According to ML-DFT-r2SCAN, CaCu12SiPd3 (space group P-3m1) has a mean atomic volume of 13.3 Å^3/atom. According to ML-r2SCAN+rVV10, glassy Zn₀.₅Ta₀.₃₁Y₀.₁₉O₁.₅₆ (remark: a learned potential made the glass) has an average bond length of 2.064 Å. At the ML-DFT-r2SCAN level, TaIr2Cu (space group I4/mmm) shows a tensile modulus of 299 GPa. According to ML-DFT-r2SCAN, Zn₅Ni₆Ba₃ (space group Immm) has a total solar absorptance of an opaque surface of 41.6 %. At the ML-r2SCAN+rVV10 level, cubic YAg (110)/hexagonal Ru (0001) shows a contact potential difference (CPD) of -1.70 eV. According to ML-DFT-r2SCAN, Si₃Fe (space group Cmcm) has a minimum unscreened plasma frequency of 1.81 eV. At the ML-DFT-r2SCAN level, In₂TaHf (space group Amm2) shows an elastic stiffness constant C13 of 76 GPa. At the ML-DFT-r2SCAN level, Pt₆Sn₄AgHo₆ (space group C2/m) shows a ⟨ε2^inter⟩ (800–2500 nm) of 25.8. According to ML-DFT-HSE06, Rb4BaBr6 (space group R-3c) has an electronic polarizability of 35.9 Å³ per formula unit. At the ML-r2SCAN+rVV10 level, TbBe (100) (Pm3̄m)/tetragonal Y₂BiO₂ (001) shows a shortest interatomic distance across the interface of 2.83 Å. According to ML-DFT-r2SCAN, InSc₃P (space group Pm3̄m) has a dielectric loss factor ε″ at 633 nm wavelength of 22.6. At the ML-r2SCAN+rVV10 and r2SCAN level, ZnCd₃Te₄ (space group I4̄2m) shows a maximum longitudinal piezoelectric voltage coefficient of 17 mV m/N. At the ML-DFT-r2SCAN level, AgCoCd₉ZnY₃P (space group P4/nmm) shows a universal anisotropy index (5G_V/GR + KV/KR − 6) of 0.57. According to ML-r2SCAN shifted to the HSE06 gap, Pb₂KIO₆ (space group P2₁/c) has a refractive index in the long-wavelength limit of 2.05. According to ML-r2SCAN+rVV10, the (001) surface of Ca2BiAlSe5 (space group Cmc21) (from the bulk band edges) has an EA of 3.82 eV. At the ML-DFT-r2SCAN level, CdMgS₂ (space group I4̄2d) shows a Frohlich coupling strength for holes of 1.82.